Surrogate-model predictions

Q: What does ML-predicted r2SCAN+rVV10 give for a zinc-blende zinc telluride (110)/tetragonal silver aluminum sulfide (101) stack?
A: The interfacial work of separation is 0.61 J m⁻².

Task: estimate the ML-predicted r2SCAN+rVV10 result for an orthorhombic dimolybdenum carbide (010)/hexagonal titanium monoselenide (101̄0) stack.
Answer: interfacial work of separation 2.47 J m⁻²

Q: What does ML-predicted r2SCAN+rVV10 give for a tetragonal iron palladium (001)/cubic strontium titanate (110) stack (remark: this method failed a lab check: work of separation)?
A: The interfacial work of separation is 1.9 J m⁻².

Task: estimate the ML-predicted r2SCAN+rVV10 result for a hexagonal beryllium oxide (112̄0)/hexagonal manganese telluride (101̄0) stack.
Answer: interfacial work of separation 0.23 J m⁻²

Q: What does ML-predicted r2SCAN+rVV10 give for a pyrite-type ruthenium ditelluride (110)/orthorhombic calcium scandate (001) stack?
A: The interfacial work of separation is 0.75 J m⁻².

Q: What does ML-predicted r2SCAN+rVV10 give for P3121 BaZnO2(01-12) on Fdd2 Sr3As4(110)?
A: The interfacial work of separation is 1.23 J m⁻².

Task: estimate the ML-predicted r2SCAN+rVV10 result for a triclinic Fe₃Al₂Si₃(001)/hexagonal tungsten diselenide (0001) stack.
Answer: interfacial work of separation 0.83 J m⁻²

Task: estimate the ML-predicted r2SCAN+rVV10 result for a zinc(0001)/yttrium disilicate (111) stack (remark: this method failed a lab check: a work of adhesion's change between two substrates).
Answer: interfacial work of separation 0.6 J m⁻²

Task: estimate the ML-predicted r2SCAN+rVV10 result for a calcium(111)/molybdenum disilicide (001) stack (remark: this method has passed no lab check, and failed one on pairs that react).
Answer: interfacial work of separation 2.69 J m⁻²

Q: What does ML-predicted r2SCAN+rVV10 give for a tetragonal CoPt(100)/cubic YIr₂(100) stack?
A: The interfacial work of separation is 4.23 J m⁻².

Q: What does ML-predicted r2SCAN+rVV10 give for a cubic ruthenium monosilicide (110)/rhombohedral NaScO₂(101̄4) stack?
A: The interfacial work of separation is 1.2 J m⁻².

Task: estimate the ML-predicted r2SCAN+rVV10 result for a NaCl-type neodymium monotelluride (100)/rhombohedral Ti₈C₅(011̄2) stack.
Answer: interfacial work of separation 1.56 J m⁻²

Task: estimate the ML-predicted r2SCAN+rVV10 result for a β-W(110)/orthorhombic antiperovskite Sr₃SiO(100) stack (remark: this method failed a lab check: work of separation).
Answer: interfacial work of separation 2.34 J m⁻²

Task: estimate the ML-predicted r2SCAN+rVV10 result for Im-3m Cr(111) on P63/mmc Sm(0001).
Answer: interfacial work of separation 2.62 J m⁻²

Task: estimate the ML-predicted r2SCAN+rVV10 result for P63/mmc C(0001) on Pnnm In4Se3(010) (remark: this method failed a lab check: work of separation).
Answer: interfacial work of separation 0.2 J m⁻²

Q: What does ML-predicted r2SCAN+rVV10 give for a cubic YMg(110)/orthorhombic dimolybdenum carbide (010) stack?
A: The interfacial work of separation is 3.61 J m⁻².